These calculated values have been blurred a little, so none is exact

crystal  system  method  hopping barrier for long-range diffusion (within the (0 0 1) plane) [eV]
litharge-type SnO  Ge atom at an interstitial site in the +2 charge state  approximate r2SCAN  0.96